Approximate values from a learned model for real and hypothetical materials (not first-principles results)

We ran ML-r2SCAN+U on Co2 Ge4 O12 Zr1 in #125 and found that its predicted band gap is 3.06 eV. When ErSi on O-terminated diamond(001) is calculated with ML-r2SCAN, the interface energy is -4.35 J/m². When F2 Nb1 O8 Ta1 Zr2 in #2 is calculated with ML-r2SCAN, the shear modulus is 76 GPa. We ran ML-r2SCAN+U on Al12 O24 Ra1 Se2 Sr7 in #160 and found that its shear modulus is 39.6 GPa.